| compound | space group | system | method | result |
|---|---|---|---|---|
| Cr5GeS5 | C2/m, monoclinic | (010) surface | ML-BEEF-vdW, on RPBE's structures | E_ads(O) from BEEF-vdW 0.1 eV |
| AgSbSn | C2/m, monoclinic | (100) surface | an ML model of the study of adsorption in HSE06+D4 (starting from r2SCAN+rVV10's structures) | ΔE_ads of H (HSE06-D4) 0.5 eV |
| lanthanum iron gallium carbide La2Fe2Ga2C | C2/m, monoclinic | (001) surface | an ML model of the study of adsorption in HSE06+D4 (starting from r2SCAN's structures) | energy of adsorption of CO from the D4-corrected HSE06 hybrid functional -1.5 eV |
| Sc3NbAlGe7 | Imm2 | (001) surface | ML-RPBE | E_ads(H) from RPBE 0.1 eV |
| SrY2Se4 | Pnma | (100) surface | an ML model of the study of adsorption in HSE06 (starting from r2SCAN's structures) | adsorption energy E_ads of O at the HSE06 level 1.3 eV |
| BaSr3Ir intermetallic | Cmcm, orthorhombic | (001) surface | ML-RPBE | DFT-RPBE COOH adsorption energy -1.7 eV |
| Be3SiO | C2/c, monoclinic | (11-1) surface | ML-DFT-r2SCAN | Ead of O using r²SCAN -1.8 eV |
| CaAg4Al2 intermetallic | I4/mmm, tetragonal | (110) surface | ML-RPBE | E_ads(H) from RPBE -0.1 eV |
| Fe2CoAl4 intermetallic | C2/m, monoclinic | (101) surface | ML-RPBE | DFT-RPBE CO adsorption energy -1.7 eV |
| Al10Ag5Te4As5S6 | Pmm2, orthorhombic | (001) surface | ML-DFT-r2SCAN | E_ads of OH (r2SCAN) 0.7 eV |
| Fe7Ni15Pt9 intermetallic | Immm, orthorhombic | (001) surface | an ML model of the study of adsorption in HSE06 (starting from r2SCAN+rVV10's structures) | adsorption energy E_ads of S at the HSE06 level -1.8 eV |
| yttrium platinum silicide Y2Pt3Si | P2_1, monoclinic | (102) surface | an ML model of the study of adsorption in HSE06+D4 (starting from r2SCAN's structures) | ΔE_ads of S (HSE06-D4) -2.6 eV |